A fitted model's guesses for real and hypothetical materials (not simulated directly).

Within ML-r2SCAN+rVV10, averaged at 300 K, magnesium titanate (MgTiO₃) [I4/mcm, no. 140] is found to have a mean hole effective mass mh* of 1.4 m_e. Within ML-r2SCAN+rVV10 with HSE06 band edges, Fm-3m NaF(100) on Pnma BaCeO3(010) is found to have a valence band lineup (NaF measured from BaCeO₃) of -3.2 eV. Within ML-r2SCAN+rVV10 with HSE06 band edges, Tl_Sn in F1 O3 S1 Sn1 [P2₁/c, no. 14] (remark: further charges may be stable) is found to have a (0/−1) acceptor level above the valence band of 1.4 eV. Within ML-r2SCAN+rVV10, a (121) slab of Cl12 Gd1 Ir1 Mg2 Zn1 [P1, no. 1] (from the bulk band edges) is found to have an ionization energy of 7.1 eV. Within ML-r2SCAN+rVV10, monolayer InSe on Fe(110) is found to have an unrelaxed interfacial cleavage energy of 2.3 J m⁻². Co1 N3 Pu2 [Immm, no. 71] was studied in ML-HSE, where its predicted bandgap energy equals 0.0 eV. an As (01-12) contact to GeSe monolayer was studied in ML-r2SCAN+rVV10 with HSE06 band edges (remark: this method failed a lab check), where its ΦBn equals 1.2 eV. The (11-20) surface of InGaS3 [P61] was studied in ML-r²SCAN, where its ionization energy equals 6.4 eV. Within ML-r2SCAN+rVV10 with HSE06 band edges, a Rh (110) contact to Bi₂Se₃ monolayer (remark: this method failed a lab check) is found to have a ΦBn of -0.5 eV. Within ML-r²SCAN, Cu2 Ir4 P3 [I-4m2, no. 119] is found to have an enthalpy of formation of -0.4 eV per atom. zirconium titanium scandium oxide glass (Ti/(Zr+Ti+Sc) = 0.23, Sc/(Zr+Ti+Sc) = 0.16) was studied in ML-r²SCAN (remark: a learned potential made the glass), where its εs equals 24. V_F in ordered Sr₀.₅Ca₀.₅AgSF [P-1, no. 2] (at the defect's most favorable μ limit) was studied in ML-r2SCAN with HSE06 band edges (remark: further charges may be stable), where its defect formation enthalpy with the Fermi energy at midgap equals 1.4 eV. Within ML-HSE06 + SOC, In0.1875Al0.4375Ga0.375N/In0.1875Al0.0625Ga0.75N on GaN(0001) (remark: this method failed a lab check) is found to have a conduction band lineup (In₀.₁₈₇₅Al₀.₀₆₂₅Ga₀.₇₅N measured from In₀.₁₈₇₅Al₀.₄₃₇₅Ga₀.₃₇₅N) of -0.4 eV. SiGeON glass (27.6 at.% Si, 7.8 at.% Ge, 52.3 at.% O and 12.3 at.% N) was studied in ML-r²SCAN (remark: a learned potential made the glass), where its εs equals 5.1. the Tl (0001)–rock salt-type LiF (001) interface was studied in ML-r2SCAN+rVV10 with HSE06 band edges, where its ΦBn equals 5.7 eV. Within ML-r²SCAN, Ag2 O11 Te4 [P-1, no. 2] is found to have an electronic dielectric constant of 5.1. Within ML-r2SCAN+rVV10, ZnYSiON glass (16.9 at.% Zn, 15.1 at.% Y, 12.4 at.% Si, 37.8 at.% O and 17.8 at.% N) (remark: a learned potential made the glass) is found to have a mass per unit volume of 4.6 g cm⁻³. Within ML-r²SCAN, B6 Ru4 Ti3 W4 [Cmmm, no. 65] is found to have a bulk modulus B0 of 304 GPa. trigonal La₂O₃ (0001)/monoclinic ZnV₂O₆ (001) was studied in ML-r2SCAN+rVV10 (remark: this method failed a lab check), where its work of interfacial separation equals 1.3 J m⁻². Within ML-r²SCAN, crystalline MoRe on Al₂O₃ (remark: a learned potential made the glass; this method failed a lab check) is found to have an effective gate work function φm,eff of 4.4 eV. A (10-17) slab of Bi4 Po1 Se1 Te4 [R3m, no. 160] was studied in ML-RPBE, where its Cl adsorption energy (RPBE) equals -0.2 eV. Within ML-r2SCAN with HSE06 band edges, Mo on V's site in BiVO4 [I41/amd] (in the growth that favours it most) (remark: further charges may be stable) is found to have a defect formation enthalpy with the Fermi energy at midgap of -0.8 eV. A (010) slab of As1 H2 K1 O3 S1 [Pbcm, no. 57] (from the bulk band edges) was studied in ML-r²SCAN, where its ionization energy equals 6.2 eV. Sc2MgRh4P3 [P-4m2] was studied in ML-r²SCAN, where its enthalpy of formation equals -1.0 eV per atom.